Neural-network predictions for known or invented materials (not first-principles results).

* trigonal Ir-Pd-Pt compound IrPd₇Pt₄ [P3m1], (101̄0) surface plane: ML-DFT-r2SCAN half the trace of the surface stress tensor (tensile positive) 2.11 N/m
* tetragonal Pd₃Sr₂SbGe₄ [P4̄m2]: ML-DFT-r2SCAN product of resistivity and mean free path 20.3 ×10⁻¹⁶ Ω m²
* hexagonal yttrium gold tin selenide (Y₃AuSnSe₇) [P6₃]: ML-r2SCAN+rVV10 c-axis electron effective mass 0.40 m_e
* ScAu5Al7 [Imm2]: ML-DFT-r2SCAN electronic density of states at the Fermi level N(EF) 0.224 per eV per atom
* monoclinic Zr-V-Ag-Sn compound ZrVAg₂Sn [P2₁/m]: ML-DFT-r2SCAN interband ε2 at 1.5 eV 25.2
* monoclinic FeZn₂AlMnTiSc [Pm]: ML-DFT-r2SCAN density of states at the Fermi energy including spin-orbit interaction 0.484 per eV per atom
* triclinic I₁₁H₁₀Cl₄N₂Pd [P1̄]: ML-r2SCAN + spin-orbit coupling energy separation of the spin-split valence bands 0.00 meV
* trigonal Sr-Ga-Ru-Fe compound SrGaRuFe₆ [P3̄1c]: ML-DFT-r2SCAN magnetization M 1.792 Bohr magnetons per atom
* monoclinic Sc-Ni-Ga compound Sc₂Ni₂Ga₃ [C2/m]: ML-DFT-r2SCAN reflectivity for light of wavelength 550 nm 49.5 %
* SnTi2S4 [P2/m]: ML-DFT-r2SCAN λ_dip (reflectance) 465 nm
* monoclinic C₂₆Li₃₉Cl₂N₂O₄Sc [C2]: ML-r2SCAN+rVV10 predicted lowest direct bandgap 1.82 eV
* monoclinic Al₂Sc₂LiH₃O₈ [Pm]: ML-DFT-r2SCAN universal anisotropic index 0.54
* orthorhombic ytterbium chromium telluride (YbCrTe₃) [Pnma]: ML-DFT-r2SCAN elastic stiffness constant C66 28.4 GPa
* R-3m Sb(0001) on P4mm BaTiO3(100): ML-r2SCAN+rVV10 smallest cross-interface atomic separation 3.03 Å
* orthorhombic lanthanum chromium sulfide (LaCrS₃) [Pnma]: ML-DFT-r2SCAN c-axis electron effective mass 0.92 m_e
* monoclinic Zr-Al-Ag-Pt compound Zr₃Al₁₅Ag₂Pt [C2]: ML-DFT-r2SCAN elastic stiffness constant C44 64.1 GPa
* rhombohedral cesium mercury arsenide (Cs₄HgAs₂) [R3̄m], Hg vacancy (V(Hg)), optimal growth conditions for forming the defect: ML-r2SCAN+rVV10 with HSE06 band edges (remark: further charges may be stable) ΔEf(q = +2) with the Fermi energy at the VBM 0.28 eV
* LiMnSi2O6 [P-1], at 300 K: ML-r2SCAN+U lattice contribution to the thermal diffusivity 2.07 mm²/s
* CdS0.25Te0.75/CdTe on Zn0.4375Mg0.5625Te(110): ML-HSE06 + spin-orbit coupling predicted band gap of the first layer 1.16 eV
* orthorhombic potassium antimonide (KSb) [P2₁2₁2₁]: ML-r2SCAN + spin-orbit coupling VB spin-splitting coefficient α 0.2346 eV Å
* tetragonal Sm-Cu-Re compound SmCuRe₅ [P4/mmm]: ML-DFT-r2SCAN elastic stiffness constant C12 189 GPa
* monoclinic TaRbO₂Cl₂ [P2₁/m]: ML-DFT-r2SCAN arithmetic mean of the phonon frequencies 246 cm-1
* tetragonal Ca₆B₂AsPO₆ [I4̄2d]: ML-r2SCAN+rVV10 shifted to the HSE06 gap direct-transition absorption coefficient α(589 nm) 0.0 per μm
* monoclinic MgCu₂GeTe₃S [Cm]: ML-r2SCAN+rVV10 density ρ 5.18 g/cc